{"compound": "MgZn₂S₃", "space_group": "Fdd2, No. 43", "system": "at a temperature of 300 K", "method": "ML-r2SCAN meta-GGA", "lattice thermal diffusivity [mm²/s]": 7.1}
{"compound": "Tl₅Ga₉Sn₂S₂₁", "space_group": "C2/m, No. 12", "system": "at a temperature of 300 K", "method": "ML-r2SCAN meta-GGA", "lattice thermal diffusivity [mm²/s]": 0.293}
{"compound": "KCu₂(BO₃)Br₂", "space_group": "R32, No. 155", "system": "at a temperature of 300 K", "method": "ML-r2SCAN meta-GGA", "lattice thermal diffusivity [mm²/s]": 0.71}
{"compound": "ReIrGeSi2", "space_group": "Pbcn", "system": "at 300 K", "method": "ML-r2SCAN meta-GGA", "lattice thermal diffusivity [mm²/s]": 1.63}
{"compound": "Sr₂ZnAs₂", "space_group": "Cmc2₁, No. 36", "system": "at a temperature of 300 K", "method": "ML-r²SCAN+rVV10", "lattice thermal diffusivity [mm²/s]": 1.05}
{"compound": "Y₃InTe₆", "space_group": "R3, No. 146", "system": "at a temperature of 300 K", "method": "ML-r2SCAN meta-GGA", "lattice thermal diffusivity [mm²/s]": 0.84}
{"compound": "SrSTlO₆", "space_group": "P312, No. 149", "system": "at a temperature of 300 K", "method": "ML-r2SCAN meta-GGA", "lattice thermal diffusivity [mm²/s]": 1.04}
{"compound": "AuGaO2", "space_group": "R-3m", "system": "at 300 K", "method": "ML-r2SCAN meta-GGA", "lattice thermal diffusivity [mm²/s]": 8.6}
{"compound": "As4S5", "space_group": "P21/m", "system": "at 300 K", "method": "ML-r2SCAN meta-GGA", "lattice thermal diffusivity [mm²/s]": 1.11}
{"compound": "CuAu₂F₈", "space_group": "P2₁/c, No. 14", "system": "at a temperature of 300 K", "method": "ML-r2SCAN meta-GGA", "lattice thermal diffusivity [mm²/s]": 0.66}
{"compound": "CaLuScO₄", "space_group": "P4₂/mcm, No. 132", "system": "at a temperature of 300 K", "method": "ML-r2SCAN meta-GGA", "lattice thermal diffusivity [mm²/s]": 2.07}
{"compound": "AgCaInS₃", "space_group": "Cm, No. 8", "system": "at a temperature of 300 K", "method": "ML-r²SCAN+rVV10", "lattice thermal diffusivity [mm²/s]": 0.61}
{"compound": "Ba₄Sr₂Zr₃SiGe₂O₁₈", "space_group": "P2₁, No. 4", "system": "at a temperature of 300 K", "method": "ML-r2SCAN meta-GGA", "lattice thermal diffusivity [mm²/s]": 0.69}
{"compound": "ordered Ge₀.₈₇₅Si₀.₁₂₅", "space_group": "Pm, No. 6", "system": "at a temperature of 300 K", "method": "ML-r2SCAN meta-GGA", "lattice thermal diffusivity [mm²/s]": 22.2}
{"compound": "NaBAc4O8", "space_group": "Cmcm", "system": "at 300 K", "method": "ML-r2SCAN meta-GGA", "lattice thermal diffusivity [mm²/s]": 1.10}
{"compound": "YPS₄", "space_group": "I4₁/acd, No. 142", "system": "at a temperature of 300 K", "method": "ML-r²SCAN+rVV10", "lattice thermal diffusivity [mm²/s]": 0.98}
{"compound": "Sr₂CuO₂F₂", "space_group": "I4/mmm, No. 139", "system": "at a temperature of 300 K", "method": "ML-r2SCAN meta-GGA", "lattice thermal diffusivity [mm²/s]": 2.65}
{"compound": "BaBePd₂O₆", "space_group": "C2, No. 5", "system": "at a temperature of 300 K", "method": "ML-r2SCAN meta-GGA", "lattice thermal diffusivity [mm²/s]": 4.0}
{"compound": "CaZnOS", "space_group": "P-1", "system": "at 300 K", "method": "ML-r2SCAN meta-GGA", "lattice thermal diffusivity [mm²/s]": 2.26}
{"compound": "Mg₃Al₂Cu₄Mo₂Se₁₄", "space_group": "P3₁21, No. 152", "system": "at a temperature of 300 K", "method": "ML-r2SCAN meta-GGA", "lattice thermal diffusivity [mm²/s]": 1.49}
{"compound": "AlAu3O6", "space_group": "P1", "system": "at 300 K", "method": "ML-r2SCAN meta-GGA", "lattice thermal diffusivity [mm²/s]": 6.0}
{"compound": "Ag₂CdGeS₄", "space_group": "Pna2₁, No. 33", "system": "at a temperature of 300 K", "method": "ML-r2SCAN meta-GGA", "lattice thermal diffusivity [mm²/s]": 0.322}
{"compound": "RaMoO3(TeO3)", "space_group": "P21/c", "system": "at 300 K", "method": "ML-r2SCAN meta-GGA", "lattice thermal diffusivity [mm²/s]": 0.56}
{"compound": "LaSn₃Te₂Ir₃Se₃", "space_group": "R32, No. 155", "system": "at a temperature of 300 K", "method": "ML-r2SCAN meta-GGA", "lattice thermal diffusivity [mm²/s]": 1.18}